Calculated results with some random noise added

According to approximate HSE06, C migration by the interstitial mechanism in SnO2 [P42/mnm] (rutile, charge +4) has a long-range migration barrier (along [0 0 1]) of 0.86 eV.
According to approximate HSE06, interstitial N diffusion in MgO [Fm-3m] (rock-salt, charge -1) has a hopping barrier for long-range diffusion (in all three dimensions) of 1.18 eV.
At the approximate HSE06 level, the -1 state of B in interstitial configuration in GaAs (zinc-blende) shows a long-range migration barrier (in all three dimensions) of 0.93 eV.
At the approximate r2SCAN level, Ge_int carrying total charge 0 in CaF2 [Fm-3m] (fluorite-type) shows a migration barrier (in all three dimensions) of 0.67 eV.
According to approximate r2SCAN, F in interstitial configuration [-1] in In0.5Ga0.5As, with In and Ga in alternate (001) planes (the real alloy is mostly random) (remark: The lowest form's or the saddle's largest moves, in the smaller cell and then in HSE06, add up to over 0.8 Å, so HSE06's value is less sure) has a migration energy (within the (0 0 1) plane) of 0.63 eV.
At the approximate r2SCAN level, mobile interstitial Be in charge state +2 in ZnO (wurtzite) shows a migration barrier (within the (0 0 1) plane) of 0.31 eV.
At the approximate r2SCAN level, interstitial K atoms in charge state +1 in Al2O3 [R-3c] (corundum) shows a diffusion barrier (within the (0 0 1) plane) of 2.81 eV.
At the approximate r2SCAN level, H in interstitial configuration, q = -1 in GaP (zinc-blende) shows an energy barrier for diffusion (excluding formation) (in all three dimensions) of 1.09 eV.
According to approximate HSE06, diffusing Hf interstitials in charge state +4 in monoclinic ZrO2 has a migration barrier (along [1 0 0]) of 2.44 eV.
At the approximate HSE06 level, substitutional Al on the Si sublattice diffusing with a Si vacancy with charge 0 in silicon (unpaired electrons: 1) shows a migration barrier (in all three dimensions) of 1.29 eV.
According to approximate HSE06, interstitial Zn diffusion in SiO2 [P3221] (α-quartz, charge 0) has a migration barrier (along [0 0 1]) of 0.02 eV.
At the approximate r2SCAN level, C_O bound to a nearest-neighbour O vacancy [0] in SrTiO3 [I4/mcm] (tetragonal) shows an activation energy for migration (in all three dimensions) of 2.06 eV.
According to approximate r2SCAN, migration of interstitial F in Mo [Im-3m] (bcc) has a migration barrier (in all three dimensions) of 0.21 eV.
At the approximate r2SCAN level, interstitial Cl diffusion in BeO [P63mc] (wurtzite, charge +1) shows a migration enthalpy (within the (0 0 1) plane) of 1.71 eV.
At the approximate HSE06 level, mobile interstitial Na, q = +1 in ZnS (zinc-blende) shows a migration barrier (in all three dimensions) of 0.97 eV.
According to approximate r2SCAN, Mn on Rh moving with a neighbouring V_Rh in Rh (fcc) has a migration barrier (in all three dimensions) of 1.82 eV.